Estimates, from a fitted model

Columns: ML-estimated forbidden gap [eV]; ML-estimated thermal conductivity [W m⁻¹ K⁻¹]; ML-estimated average volume per atom [Å³]; ML-estimated formation enthalpy per atom [eV atom⁻¹]; ML-estimated fusion temperature [K]
GaSi0.97Bi0.03 is 0.87 7.6 19.60 -0.03 767
Sr1.3Ba0.7Sb2O7 is 3.93 2.00 13.94 -2.4 1800
Cu2Sn0.68Si0.32S3 is 1.35 1.76 19.36 -0.47 1124
ZnLa2GeSe6 is 1.75 0.83 25.5 -1.4 1355
Cr1.84Fe0.16O3 is 2.52 10.3 9.72 -2.3 2191
bismuth molybdenum tungsten oxide (Bi2Mo0.9W0.1O6) is 2.56 1.88 13.78 -1.7 1183
calcium zirconium ruthenium oxide (Ca3ZrRuO7) is 1.47 2.00 12.50 -2.9 2054
Ba1.6Sr0.4GaNbO6 is 3.69 2.53 13.13 -3.0 1935
CsBaPSe4 is 2.85 0.69 33.4 -1.3 1080
K2CuBr4 is 1.70 1.01 31.6 -1.4 662
Li0.94Zn0.06NbO3 is 3.82 3.58 10.65 -2.8 1493
potassium chromium telluride (KCr5Te8) is 0.24 1.32 26.1 -0.48 1231
KFeP8O22 is 3.44 2.96 13.08 -2.3 983
La5Cu6.33S4.2Mn2.8O4 is 1.18 2.48 16.48 -1.7 1536
titanium silver gold selenide (TiAgAu3Se4) is 1.04 0.397 23.4 -0.37 959
AgGeIrS4 is 1.49 1.54 19.16 -0.44 1182